All values below are estimates from a machine-learned model of what the named method would give, not calculations or measurements. Some random noise has been added.

According to ML-HSE06, the stepwise interstitial binding energy for the Cu_i defect attached to a cluster of three S substituted next to a vacancy in silicon (remark: all defects neutral) equals 2.1 eV.
ML-HSE06 puts the defect-pair binding energy (all species neutral, positive for attraction) for SiGe containing the O interstitial and one Ag atom in place of a host Ge atom as nearest neighbours at about 0.8 eV.
Using ML-HSE06, we find that the defect-pair binding energy (all species neutral, positive for attraction) for one Sc atom in place of a host Ge atom immediately neighbouring a single Cr atom replacing Ge in SiGe, ordered as zinc blende (the real alloy is random) is 0.67 eV.
Turning to an interstitial Co atom directly beside the Ba-on-Ge substitution in Ge (Fd-3m), the ML-HSE06 neutral-state binding energy amounts to 1.7 eV.
Property: overall binding energy; system: a dopant-vacancy complex of composition P3TeV in Ge (remark: all defects neutral); ML-HSE06 value: 6.89 eV.
Entry for an extra Cu atom between lattice sites held at the vacancy-centred GaV cluster in Ge (Fd-3m) (remark: all defects neutral): ML-HSE06 interstitial trapping energy = about 3.4 eV.
System: a vacancy with three Si on neighbouring lattice sites in Ge (Fd-3m) after capturing an extra Ru atom between lattice sites (remark: all defects neutral); functional: ML-HSE06; stepwise interstitial binding energy: about 4.80 eV.
For the pair binding strength (energy by which the neutral pair lies below its separate neutral constituents) of a pair of adjacent defects in SiGe, ordered as zinc blende (the real alloy is random) comprising a single W atom replacing Ge and an extra Nb atom between lattice sites, ML-HSE06 yields 1.7 eV.
Next is the BiBeV complex in silicon, where ML-HSE06 puts the total association energy (energy released when the vacancy and all dopants come together, all species neutral) at 3.8 eV.
We report the ML-HSE06 pair binding energy for Ti substituting for Ge paired with the Pd_i defect at nearest-neighbour distance in Ge (Fd-3m) (remark: all defects neutral) as 1.4 eV.
Checked the ML-HSE06 defect-defect binding energy for a single Zr interstitial as a nearest neighbour of a single N interstitial in germanium (remark: all defects neutral) and got about 2.88 eV.
For the neutral-pair binding energy (positive when the pair is more stable than its separate neutral parts) for one Sb atom in place of a host Si atom and the Cu interstitial on neighbouring sites in SiGe (F-43m), the ML-HSE06 value is about 0.3 eV.
Based on ML-HSE06, the pair binding energy for interstitial Sc immediately neighbouring interstitial Ni in SiGe, ordered as zinc blende (the real alloy is random) (remark: all defects neutral) is estimated at 1.16 eV.
Note that the ML-HSE06 incremental binding energy (separate cluster and interstitial minus the combined complex, all neutral) for one N atom in an interstitial position trapped by a dopant-vacancy complex of composition BV in germanium is 3.41 eV.
Based on ML-HSE06, the neutral-pair binding energy for one Pt atom in an interstitial position and Pd at an interstitial site side by side in germanium is estimated at 0.9 eV.
Going by ML-HSE06, the binding energy (separated minus paired, all defects neutral) for substitutional Mo and Mo at a site normally held by Si side by side in Si should be 1.6 eV.
Checked the ML-HSE06 pair stabilization energy (energy saved by combining two neutral defects into a neutral complex) for a defect pair in SiGe with the V_Si defect next to the La-on-Si substitution and got 2.51 eV.
The ML-HSE06 prediction for the defect-pair binding energy of the nearest-neighbour pair of a single B atom replacing Ge and substitutional Sb on the Ge site in SiGe, ordered as zinc blende (the real alloy is random) (remark: all defects neutral) is about 1.5 eV.
